Surrogate-model predictions

ML-HSE gives the (O_i + Ga_Ce) complex in ceria (CeO2) in #225 an E_bind (energy cost of separating the pair) for Ga_Ce⁻¹ + O_i⁺² → (Ga_Ce-O_i)⁺¹ of 1.01 eV. ML-estimated HSE gives the (Cr_i + Sc_Al) complex in alpha-Al2O3 in #167 an E_bind (energy cost of separating the pair) for Sc_Al⁰ + Cr_i⁻¹ → (Sc_Al-Cr_i)⁻¹ of 1.04 eV. estimated HSE predicts that the (Cr_i + Ge_Si) complex in 3C-SiC has an E_bind (energy cost of separating the pair) for n-type limit, EF = Ec of -0.07 eV. surrogate HSE gives the (O_Hf + Nb_Hf) complex in monoclinic HfO2 an E_bind (energy cost of separating the pair) for neutral pair from neutral constituents of 1.18 eV. ML-estimated HSE predicts that the (Cu_Zn + Ag_Zn) complex in ZnO has an E_bind (energy cost of separating the pair) for neutral pair from neutral constituents of 0.26 eV. ML-estimated HSE gives the (N_i + Te_O) complex in bromellite (BeO) an E_bind (energy cost of separating the pair) for n-type limit, EF = Ec of -0.06 eV. ML-predicted HSE predicts that the (Ta_B + Ca_B) complex in h-BN in #194 has an E_bind (energy cost of separating the pair) for Ca_B⁰ + Ta_B⁺² → (Ca_B-Ta_B)⁺² of 1.44 eV. ML-HSE predicts that the (V_Si + Al_Si) complex in Si has an E_bind (energy cost of separating the pair) for Al_Si⁻¹ + V_Si⁺¹ → (Al_Si-V_Si)⁰ of 1.61 eV. ML-estimated HSE gives B on Al's site next to Cl on N's site in wurtzite AlN in P63mc an E_bind (energy cost of separating the pair) for B_Al⁰ + Cl_N⁰ + e⁻ → (B_Al-Cl_N)⁻¹ of 1.59 eV. estimated HSE gives the (As_i + La_Ga) complex in GaAs an E_bind (energy cost of separating the pair) for neutral pair from neutral constituents of 0.25 eV. ML-HSE gives the (Hf_Mg + C_O) complex in MgO an E_bind (energy cost of separating the pair) for C_O⁺² + Hf_Mg⁺² → (C_O-Hf_Mg)⁺⁴ of -1.26 eV. ML-HSE gives the (Co_i + Ga_Zr) complex in monoclinic ZrO2 an E_bind (energy cost of separating the pair) for Ga_Zr⁻¹ + Co_i⁻¹ → (Ga_Zr-Co_i)⁻² of 0.66 eV. ML-estimated HSE gives a Re-for-Sn substitution adjacent to a W-for-Sn substitution in α-SnO an E_bind (energy cost of separating the pair) for neutral pair from neutral constituents of 0.41 eV. ML-predicted HSE predicts that the (Sc_Si + As_O) complex in HfSiO4 in #141 has an E_bind (energy cost of separating the pair) for As_O⁺³ + Sc_Si⁻¹ → (As_O-Sc_Si)⁺² of 2.5 eV. ML-predicted HSE gives the (Mo_Ga + Mg_Ga) complex in beta-Ga2O3 an E_bind (energy cost of separating the pair) for Mg_Ga⁻¹ + Mo_Ga⁺² → (Mg_Ga-Mo_Ga)⁺¹ of 0.87 eV. ML-predicted HSE predicts that the (Sn_In + O_As) complex in CuAu-type In0.5Ga0.5As (an ordered alloy) has an E_bind (energy cost of separating the pair) for O_As⁺¹ + Sn_In⁺¹ + 2 e⁻ → (O_As-Sn_In)⁰ of 0.25 eV. ML-estimated HSE gives Sn on Ga's site next to interstitial Cr in InGaZnO4 in P2/m (an ordered alloy) an E_bind (energy cost of separating the pair) for Sn_Ga⁺¹ + Cr_i⁺³ → (Sn_Ga-Cr_i)⁺⁴ of -1.34 eV. ML-HSE predicts that Ba on Al's site next to Ta on La's site in rhombohedral LaAlO3 in R-3c has an E_bind (energy cost of separating the pair) for Ba_Al⁻¹ + Ta_La⁰ → (Ba_Al-Ta_La)⁻¹ of 0.53 eV. ML-HSE predicts that the (Sr_Si + S_O) complex in low quartz (SiO2) has an E_bind (energy cost of separating the pair) for S_O⁰ + Sr_Si⁰ → (S_O-Sr_Si)⁰ of 3.63 eV. ML-estimated HSE gives the (V_Ga + Cu_Ga) complex in GaN an E_bind (energy cost of separating the pair) for Cu_Ga⁻² + V_Ga⁻² → (Cu_Ga-V_Ga)⁻⁴ of -1.15 eV. estimated HSE gives the (Mn_i + Se_Ge) complex in zinc-blende Si0.5Ge0.5 in #216 (an ordered alloy) an E_bind (energy cost of separating the pair) for Se_Ge⁰ + Mn_i⁰ → (Se_Ge-Mn_i)⁰ of 0.86 eV. surrogate HSE predicts that the (N_i + Ga_In) complex in cubic In2O3 has an E_bind (energy cost of separating the pair) for Ga_In⁰ + N_i⁻¹ → (Ga_In-N_i)⁻¹ of 0.28 eV. ML-HSE predicts that the (Sc_Si + Hf_Si) complex in zircon-type ZrSiO4 has an E_bind (energy cost of separating the pair) for neutral pair from neutral constituents of 0.12 eV. ML-predicted HSE gives the (Ni_i + C_O) complex in α-quartz GeO2 in #152 an E_bind (energy cost of separating the pair) for C_O⁰ + Ni_i⁺¹ → (C_O-Ni_i)⁺¹ of 1.72 eV. surrogate HSE predicts that the (Mo_Sc + Mn_Sc) complex in cubic Sc2O3 in #206 has an E_bind (energy cost of separating the pair) for Mn_Sc⁻² + Mo_Sc⁰ → (Mn_Sc-Mo_Sc)⁻² of 0.49 eV. ML-HSE gives P on Se's site next to interstitial Li in 2H-WSe2 in P63/mmc an E_bind (energy cost of separating the pair) for neutral pair from neutral constituents of 1.87 eV. estimated HSE gives In on Si's site next to a vacancy of Si in Si2N2O in Cmc21 an E_bind (energy cost of separating the pair) for neutral pair from neutral constituents of 2.1 eV. estimated HSE predicts that the (Ga_Ge + Be_Ge) complex in Ge has an E_bind (energy cost of separating the pair) for neutral pair from neutral constituents of -0.23 eV. ML-HSE gives the (P_S + Nb_W) complex in 2H-WS2 an E_bind (energy cost of separating the pair) for p-type limit, EF = Ev of 0.19 eV. ML-HSE predicts that P on Hf's site next to Ta on Zr's site in HfZrO4 in Pc (an ordered alloy) has an E_bind (energy cost of separating the pair) for EF = Ev + Eg/2 of 0.23 eV. ML-HSE predicts that As on Si's site next to a vacancy of N in beta-Si3N4 in P63/m has an E_bind (energy cost of separating the pair) for As_Si⁻¹ + V_N⁻¹ → (As_Si-V_N)⁻² of 1.97 eV. ML-HSE predicts that the (Cu_i + O_C) complex in diamond (C) has an E_bind (energy cost of separating the pair) for n-type limit, EF = Ec of 3.46 eV.